Neural-network predictions for real and hypothetical materials:

Calculations on a Sn(Ga) center in Au1 Ga1 Te2 [#121] with ML-HSE06 (remark: further charges may be stable) yield an E(-/0) - E_VBM of 0.99 eV.
With ML-r²SCAN with HSE06 band edges, we obtain for a Zr(Se) center in Se5 Sr3 Zr1 [#14] (remark: further charges may be stable) an E(-/0) - E_VBM of 1.70 eV.
Calculations on a Sr(Rb) center in rubidium tetrafluorozincate [#139] with ML-HSE06 (remark: further charges may be stable) yield an E(-/0) - E_VBM of 6.49 eV.
With ML-r²SCAN with HSE06 band edges, we obtain for a P(S) center in Ni3 S8 Ta2 [#55] (remark: further charges may be stable) an E(-/0) - E_VBM of 0.55 eV.
With ML-HSE06, we obtain for a Si(As) center in As1 Au1 O4 [#15] (remark: further charges may be stable) an E(-/0) - E_VBM of 1.12 eV.
Calculations on an Y(Si) center in silicon disulfide [#122] with ML-r²SCAN with HSE06 band edges (remark: further charges may be stable) yield an E(-/0) - E_VBM of 1.12 eV.
Calculations on a Li(Np) center in Na3 Np1 Pb2 Se6 [#12] with ML-HSE06 (remark: further charges may be stable) yield an E(-/0) - E_VBM of 0.21 eV.
With ML-DD-RSH-CAM, we obtain for an O(P) center in Be2 Ge1 P4 Si1 [#82] (remark: further charges may be stable) an E(-/0) - E_VBM of 1.23 eV.
With ML-r²SCAN+rVV10 with HSE06 band edges, we obtain for a N(Te) center in GST124 [#160] (remark: further charges may be stable) an E(-/0) - E_VBM of 0.00 eV.
Calculations on Al on Zr's site in Hf7ZrO16 [P-1] with ML-HSE06 (remark: further charges may be stable) yield an E(-/0) - E_VBM of 0.89 eV.
Calculations on N on O's site in K2Na4Be2O5 [P42/mnm] with ML-r²SCAN with HSE06 band edges (remark: further charges may be stable) yield an E(-/0) - E_VBM of 3.26 eV.
With ML-r²SCAN with HSE06 band edges, we obtain for a N(Se) center in Na2 Pt1 Se2 [#36] (remark: further charges may be stable) an E(-/0) - E_VBM of 1.55 eV.
Calculations on Hf on Ba's site in Ba3Te2O9 [P63/mmc] with ML-r²SCAN with HSE06 band edges (remark: further charges may be stable) yield an E(-/0) - E_VBM of 3.82 eV.
Calculations on a N(O) center in Al4 Ba1 O7 [#62] with ML-HSE06 (remark: further charges may be stable) yield an E(-/0) - E_VBM of 2.40 eV.
With ML-r²SCAN with HSE06 band edges, we obtain for Zr on Ni's site in Zr2Ni2GaBi [I-42d] (remark: further charges may be stable) an E(-/0) - E_VBM of 0.64 eV.
With ML-DD-RSH-CAM, we obtain for N on Te's site in BaLaAuTeSe2 [Cmcm] (remark: further charges may be stable) an E(-/0) - E_VBM of 0.15 eV.